Estimated by a model fitted to DFT

{"formula": "wurtzite BeO", "case": "Zr–vacancy pair moving on the Be sublattice, neutral", "xc": "ML-predicted DFT-HSE06", "migration barrier [eV]": 2.48}
{"formula": "ZrSiO4", "sg": "I41/amd", "case": "Se migration by the interstitial mechanism, zircon-type, charge 0", "xc": "estimated DFT-r2SCAN", "migration barrier [eV]": 0.37}
{"formula": "zinc-blende SZn", "case": "interstitial Nb (Nb_{i}) diffusion, +2 charge state", "xc": "ML-estimated DFT-r2SCAN", "migration barrier [eV]": 1.21}
{"formula": "β-Ga2O3", "case": "interstitial Re (Re_{i}) diffusion, +2 charge state", "xc": "ML-predicted DFT-HSE06", "migration barrier [eV]": 1.28}
{"formula": "tetragonal O2Zr", "case": "interstitial Si (Si_{i}) diffusion, -2 charge state", "xc": "estimated DFT-r2SCAN", "migration barrier [eV]": 1.27}
{"formula": "HfO2", "sg": "P21/c", "case": "Cr migration by the interstitial mechanism, monoclinic, charge +2", "xc": "ML-DFT-r2SCAN", "migration barrier [eV]": 2.96}
{"formula": "CdTe", "case": "interstitial Ar (Ar_{i}) diffusion, neutral", "xc": "ML-estimated DFT-HSE06", "migration barrier [eV]": 0.76}
{"formula": "AlAs", "sg": "F-43m", "case": "Sn migration by the interstitial mechanism, zinc-blende, charge 0", "xc": "surrogate DFT-HSE06", "migration barrier [eV]": 1.01}
{"formula": "orthorhombic F3Y", "case": "interstitial La (La_{i}) diffusion, +3 charge state", "xc": "ML-DFT-r2SCAN", "migration barrier [eV]": 1.98}
{"formula": "diamond-cubic C", "case": "interstitial Co (Co_{i}) diffusion, +2 charge state", "xc": "surrogate DFT-r2SCAN", "migration barrier [eV]": 1.29}
{"formula": "rutile O2Ti", "case": "Cu–vacancy pair moving on the Ti sublattice, -6 charge state", "xc": "estimated DFT-HSE06", "migration barrier [eV]": 1.57}
{"formula": "TeZn", "case": "interstitial Sb (Sb_{i}) diffusion, -1 charge state", "xc": "ML-estimated DFT-r2SCAN", "migration barrier [eV]": 0.75}
{"formula": "YOF", "sg": "R-3m", "case": "W migration by the vacancy mechanism, rhombohedral, on Y's site, paired with a vacancy of Y, charge -2", "xc": "estimated DFT-HSE06", "migration barrier [eV]": 3.38}
{"formula": "Ag", "case": "Cr–vacancy pair moving on the Ag sublattice", "xc": "surrogate DFT-r2SCAN", "migration barrier [eV]": 0.7}
{"formula": "zinc-blende AsB", "case": "Re–vacancy pair moving on the B sublattice, +1 charge state", "xc": "ML-estimated DFT-HSE06", "migration barrier [eV]": 3.94}
{"formula": "Sc2O3", "sg": "Ia-3", "case": "Cd migration by the vacancy mechanism, bixbyite, on Sc's site, paired with a vacancy of Sc, charge -3", "xc": "ML-predicted DFT-r2SCAN", "migration barrier [eV]": 2.4}
{"formula": "ordered ferroelectric Hf0.5Zr0.5O2", "case": "interstitial P (P_{i}) diffusion, +3 charge state", "xc": "ML-predicted DFT-HSE06", "migration barrier [eV]": 1.55}
{"formula": "GaP", "case": "interstitial C (C_{i}) diffusion, -2 charge state", "xc": "ML-predicted DFT-r2SCAN", "migration barrier [eV]": 1.11}
{"formula": "GaSb", "case": "interstitial P (P_{i}) diffusion, -1 charge state", "xc": "estimated DFT-r2SCAN", "migration barrier [eV]": 0.78}
{"formula": "cuprite Cu2O", "case": "interstitial Ni (Ni_{i}) diffusion, +2 charge state", "xc": "ML-predicted DFT-r2SCAN", "migration barrier [eV]": 0.72}
{"formula": "ordered zinc-blende Si0.5Ge0.5", "case": "interstitial Sn (Sn_{i}) diffusion, -1 charge state", "xc": "estimated DFT-r2SCAN", "migration barrier [eV]": 1.11}
{"formula": "OZn", "case": "interstitial Ar (Ar_{i}) diffusion, neutral", "xc": "ML-estimated DFT-r2SCAN", "migration barrier [eV]": 0.73}
{"formula": "SiC", "sg": "P63mc", "case": "Cl migration by the vacancy mechanism, 4H, on Si's site, paired with a vacancy of Si, charge -1", "xc": "ML-DFT-r2SCAN", "migration barrier [eV]": 4.89}
{"formula": "rutile GeO2", "case": "C–vacancy pair moving on the Ge sublattice, -4 charge state", "xc": "ML-DFT-r2SCAN", "migration barrier [eV]": 2.82}